ML-r2SCAN with HSE06 band edges predicts that an Al-on-Ge substitution (Al_{Ge}) in Ag2CdGeSe4 in I-4 (in the growth that favours it most) (remark: further charges may be stable) has a formation energy E_f of the defect with charge -1 for a Fermi level at the top of the valence band of 0.91 eV.

ML-r2SCAN+rVV10 with HSE06 band edges gives an Ag antisite on the Mg site (Ag_{Mg}) in AgMg2InSe4 in I-42m (in the growth that favours it most) (remark: further charges may be stable) a formation energy E_f of the defect with charge -1 for a Fermi level at the top of the valence band of 1.52 eV.

ML-r2SCAN with HSE06 band edges gives a Co-on-Cl substitution (Co_{Cl}) in HfPdCl in F-43m (in the growth that favours it most) (remark: further charges may be stable) a formation energy E_f of the defect with charge -1 for a Fermi level at the top of the valence band of 2.61 eV.

ML-r2SCAN+rVV10 with HSE06 band edges predicts that a C-on-Se substitution (C_{Se}) in AgGaP2Se6 in P-31c (in the growth that favours it most) (remark: further charges may be stable) has a formation energy E_f of the defect with charge -1 for a Fermi level at the top of the valence band of 4.34 eV.

ML-r2SCAN with HSE06 band edges gives the H interstitial (H_{i}) in Ag2InBSe4 in I-4 (in the growth that favours it most) (remark: further charges may be stable) a formation energy E_f of the defect with charge -1 for a Fermi level at the top of the valence band of 2.70 eV.

ML-r2SCAN+rVV10 with HSE06 band edges predicts that Sn on In's site in Ba2BiInS5 in Cmc21 (in the growth that favours it most) (remark: further charges may be stable) has a formation energy E_f of the defect with charge -1 for a Fermi level at the top of the valence band of 2.09 eV.

ML-r2SCAN with HSE06 band edges gives a Mo-on-As substitution (Mo_{As}) in ZnAlAsSe in R3m (in the growth that favours it most) (remark: further charges may be stable) a formation energy E_f of the defect with charge -1 for a Fermi level at the top of the valence band of 4.12 eV.

ML-r2SCAN with HSE06 band edges predicts that the F vacancy (V_{F}) in Ca2TeF2 in I4/mmm (in the growth that favours it most) (remark: further charges may be stable) has a formation energy E_f of the defect with charge -1 for a Fermi level at the top of the valence band of 3.18 eV.

ML-r2SCAN with HSE06 band edges predicts that interstitial Si in Lu2SiO5 in C2/c (in the growth that favours it most) (remark: further charges may be stable) has a formation energy E_f of the defect with charge -1 for a Fermi level at the top of the valence band of 10.43 eV.

ML-r2SCAN with HSE06 band edges predicts that interstitial H in Lu5GaS9 in P-1 (in the growth that favours it most) (remark: further charges may be stable) has a formation energy E_f of the defect with charge -1 for a Fermi level at the top of the valence band of 3.79 eV.

ML-r2SCAN with HSE06 band edges predicts that Sn on Sb's site in KGa2Sb2 in P2/m (in the growth that favours it most) (remark: further charges may be stable) has a formation energy E_f of the defect with charge -1 for a Fermi level at the top of the valence band of 0.56 eV.

ML-r2SCAN with HSE06 band edges predicts that Br on O's site in La2Si2O7 in C2/m (in the growth that favours it most) (remark: further charges may be stable) has a formation energy E_f of the defect with charge -1 for a Fermi level at the top of the valence band of 7.96 eV.

ML-r2SCAN with HSE06 band edges gives Li on Ca's site in Ca2(Se2O5)(SeO3) in P-1 (in the growth that favours it most) (remark: further charges may be stable) a formation energy E_f of the defect with charge -1 for a Fermi level at the top of the valence band of 2.80 eV.

ML-r2SCAN+rVV10 with HSE06 band edges predicts that a Ni-on-Hg substitution (Ni_{Hg}) in HgS in P3_221 (in the growth that favours it most) (remark: further charges may be stable) has a formation energy E_f of the defect with charge -1 for a Fermi level at the top of the valence band of 2.74 eV.

ML-r2SCAN+rVV10 with HSE06 band edges gives a Mn-on-Sn substitution (Mn_{Sn}) in Zn2SnS4 in I-4 (in the growth that favours it most) (remark: further charges may be stable) a formation energy E_f of the defect with charge -1 for a Fermi level at the top of the valence band of 2.51 eV.

ML-r2SCAN with HSE06 band edges predicts that Se on Te's site in Li2LaGa6Cu4Te9Se2 in P-1 (in the growth that favours it most) (remark: further charges may be stable) has a formation energy E_f of the defect with charge -1 for a Fermi level at the top of the valence band of 1.72 eV.

ML-r2SCAN with HSE06 band edges predicts that Mg on O's site in CaGe4O9 in C2 (in the growth that favours it most) (remark: further charges may be stable) has a formation energy E_f of the defect with charge -1 for a Fermi level at the top of the valence band of 7.40 eV.

ML-r2SCAN with HSE06 band edges predicts that P on Si's site in BaSi2O5 in Pnma (in the growth that favours it most) (remark: further charges may be stable) has a formation energy E_f of the defect with charge -1 for a Fermi level at the top of the valence band of 7.19 eV.

ML-r2SCAN+rVV10 with HSE06 band edges predicts that the Ga vacancy (V_{Ga}) in CuGaSnS4 in I-4 (in the growth that favours it most) (remark: further charges may be stable) has a formation energy E_f of the defect with charge -1 for a Fermi level at the top of the valence band of 3.36 eV.

ML-r2SCAN+rVV10 with HSE06 band edges predicts that Li on Hg's site in Ag2HgGeTe2S2 in C2 (in the growth that favours it most) (remark: further charges may be stable) has a formation energy E_f of the defect with charge -1 for a Fermi level at the top of the valence band of 0.82 eV.

ML-r2SCAN with HSE06 band edges predicts that the H interstitial (H_{i}) in natrotantite (Na2Ta4O11) (in the growth that favours it most) (remark: further charges may be stable) has a formation energy E_f of the defect with charge -1 for a Fermi level at the top of the valence band of 6.00 eV.

ML-r2SCAN+rVV10 with HSE06 band edges gives a Pb-on-Bi substitution (Pb_{Bi}) in BiSbSe3 in Pnma (in the growth that favours it most) (remark: further charges may be stable) a formation energy E_f of the defect with charge -1 for a Fermi level at the top of the valence band of 0.86 eV.

ML-r2SCAN+rVV10 with HSE06 band edges predicts that a Ni-on-In substitution (Ni_{In}) in AgCd2InSe4 in I-42m (in the growth that favours it most) (remark: further charges may be stable) has a formation energy E_f of the defect with charge -1 for a Fermi level at the top of the valence band of 1.78 eV.

ML-r2SCAN with HSE06 band edges gives Cl on S's site in CuAlS2 in P-4m2 (in the growth that favours it most) (remark: further charges may be stable) a formation energy E_f of the defect with charge -1 for a Fermi level at the top of the valence band of 4.54 eV.